README: all listed values are machine-learned estimates of what the stated method would give and should not be cited as calculations or measurements. Some random noise has been added.

The estimated HSE06 pairing energy (isolated neutral defects minus neutral pair, positive if bound) for a single S atom replacing O and a single B atom replacing Ge in adjacent positions in the rutile GeO2 lattice is 1.6 eV.
With estimated HSE06, the neutral-pair binding energy (positive when the pair is more stable than its separate neutral parts) for the Ru interstitial and a single Ti interstitial side by side in bixbyite Y2O3 is 1.88 eV.
Checked the estimated HSE06 association energy (energy released on pairing, with all species neutral) for 4H-SiC with one Cr atom in place of a host Si atom sitting right next to the O interstitial and got 1.20 eV.
If you need the binding energy (separated minus paired, all defects neutral) for a defect pair in CeO2 (Fm-3m) with the Ce vacancy next to P on the O sublattice, estimated HSE06 gives about 5.8 eV.
As for a pair of adjacent defects in 4H-SiC comprising substitutional Ni on the Si site and substitutional Bi on the Si site, the pair stabilization energy (energy saved by combining two neutral defects into a neutral complex) with estimated HSE06 comes out at 3.3 eV.
In the case of an extra Sc atom between lattice sites immediately neighbouring substitutional Pd on the Zr site in HfZrO4, the neutral-pair binding energy from estimated HSE06 is 7.69 eV.
The estimated HSE06 result for the association energy (energy released on pairing, with all species neutral) of substitutional As on the Si site in the first coordination shell of one N atom in an interstitial position in β-Si3N4 is 3.22 eV.
Estimated HSE06 pair binding strength (energy by which the neutral pair lies below its separate neutral constituents) for As at a site normally held by O and the Ag_i defect on neighbouring sites in β-Ga2O3: about 1.59 eV.
Checked the estimated HSE06 neutral binding energy (referenced to the two isolated neutral defects, positive if pairing is favoured) for B at an interstitial site paired with Zn on the Si sublattice at nearest-neighbour distance in Si3N4 and got 7.5 eV.
With the estimated HSE06 functional, the neutral binding energy (referenced to the two isolated neutral defects, positive if pairing is favoured) for Bi substituting for O directly beside F substituting for O in SnO2 works out to 0.5 eV.
Here the pair stabilization energy (energy saved by combining two neutral defects into a neutral complex) for monoclinic ZrO2 with a vacant Zr site sitting right next to substitutional Re on the Zr site is given by estimated HSE06 as 3.2 eV.
Checked the estimated HSE06 pair dissociation energy (energy needed to split the neutral pair into isolated neutral defects) for a single Ba atom replacing Ti and a single C interstitial on neighbouring sites in anatase TiO2 and got 2.4 eV.
We report the estimated HSE06 binding energy (separated minus paired, all defects neutral) for the nearest-neighbour configuration of B on the C sublattice and the Mn-on-C substitution in C as 1.3 eV.
Within estimated HSE06, the binding energy (neutral pair relative to its separate neutral parts, positive if bound) for H at an interstitial site adjacent to the Li-on-Hf substitution in polar orthorhombic HfO2 comes to 5.75 eV.
The binding energy (separated minus paired, all defects neutral) for a complex of Li substituting for Zn and the B interstitial at nearest-neighbour separation in zinc-blende ZnTe, according to estimated HSE06, is 1.9 eV.
Evaluating the pairwise binding energy for one Zn atom in place of a host W atom next to an adsorbed Pd atom in monolayer WSe2 (remark: all defects neutral) with estimated HSE06 gives about 2.56 eV.
Checked the estimated HSE06 neutral binding energy (referenced to the two isolated neutral defects, positive if pairing is favoured) for SrTiO3 (I4/mcm) with P substituting for O sitting right next to the Nb interstitial and got about 4.0 eV.
According to estimated HSE06, the association energy (energy released on pairing, with all species neutral) for a defect pair in tetragonal SrTiO3 with Pd at a site normally held by Sr next to interstitial Sc equals 4.18 eV.
